CaGe<sub>3</sub>Mn (#51); ML-DFT-r2SCAN; reflectivity at 633 nm 53.2 %